These calculated values have been blurred a little, so none is exact

Formula, Symmetry, Case, Theory, Remark, Result
diamond cubic Si, Fd-3m, Pt on Si's site next to interstitial Na, approximate HSE06, -, ε(0/1-) − E_v 0.72 eV
GaN, P63mc, "Sn migration by the vacancy mechanism, wurtzite, on Ga's site, paired with a vacancy of Ga, charge -2", approximate r2SCAN, -, 2D migration barrier in the (0 0 1) plane 2.7 eV
4H-SiC, -, vacant Si site adjacent to a Ga dopant on a Si site, approximate HSE06, Ga_Si–v_Si(0) can rearrange into a lower defect; Ga_Si–v_Si can rearrange into a lower defect; v_Si can rearrange into a lower defect, binding energy E_b for neutral pair from neutral constituents (positive if bound) 0.64 eV
α-quartz SiO₂, #154, interstitial H adjacent to a vacant Si site, approximate HSE06, v_Si(-3) may not be converged, binding energy E_b for Va_Si³⁻ + Hᵢ¹⁺ → (Va_Si–Hᵢ)²⁻ (positive if bound) 5.64 eV